# Surrogate-model predictions for materials that may not exist (not first-principles results)

When a-Zn0.6Hf0.27Bi0.13Ox is calculated with ML-r2SCAN+rVV10 (remark: a learned potential made the glass), the dens. is 7.47 g cm⁻³.
When Cu9La12Nb3Zr2 (C2/m, No. 12) is calculated with ML-r2SCAN, the E_form is -0.02 eV per atom.